scandium oxyhydroxide (#166) | ML-DD-RSH-CAM with spin-orbit coupling | estimated energy gap 7.88 eV
Y₂Sr₃P₄ (#15) | ML-DFT-r2SCAN | mh 0.47 m_e
ordered SrSe₀.₂₅S₀.₇₅ (#221) | ML-r2SCAN+rVV10 | mh 0.84 m_e
In₃MgLa₂ (#69), (010)-oriented surface | ML-DFT-PBEsol | WF 3.21 eV